Machine-learning estimates, not calculations

estimated r2SCAN+rVV10 predicts that a film of Si3Ge (210) [diamond structure (310)] on KInTe2 (110) has a work of separation of 1.15 J/m².

estimated r2SCAN+rVV10 predicts that a film of Pd3B (001) on SrMg2Sb2 (10-11) (remark: this method failed a lab check: work of separation) has a work of separation of 1.65 J/m².

estimated r2SCAN+rVV10 predicts that a film of Zn (0001) on Ag3PSe4 (010) (remark: this method failed a lab check: work of separation) has a work of separation of 0.66 J/m².

estimated r2SCAN+rVV10 gives a film of Ta2AlC (0001) on Tm (0001) a work of separation of 3.8 J/m².

estimated r2SCAN+rVV10 gives Fd-3m LiZn(100) on Im-3m Nb(110) a work of separation of 2.33 J/m².

estimated r2SCAN+rVV10 predicts that P63/mcm Ti5Si3(0001) on R-3m Sb2Te2Se(0001) (remark: this method failed a lab check: work of separation) has a work of separation of 2.26 J/m².

estimated r2SCAN+rVV10 gives Pnma Ca2Si(001) on I4/mmm BaO2(001) a work of separation of 0.97 J/m².

estimated r2SCAN+rVV10 predicts that P42/mnm RuO2(110) on R-3m Y2C(0001) has a work of separation of 4.8 J/m².

estimated r2SCAN+rVV10 gives a film of Rb2Se (110) on ScAuSn (110) a work of separation of 0.89 J/m².

estimated r2SCAN+rVV10 predicts that a film of TaAs (001) on CaCN2 (11-20) (remark: this method failed a lab check: work of separation) has a work of separation of 0.16 J/m².

estimated r2SCAN+rVV10 gives a film of ThP (100) on YP (100) a work of separation of 2.05 J/m².

estimated r2SCAN+rVV10 gives a Co (0001)/ilmenite-structured ZnTiO3 (10−14) stack (remark: this method failed a lab check: a work of adhesion's change between two substrates) a work of separation of 1.46 J/m².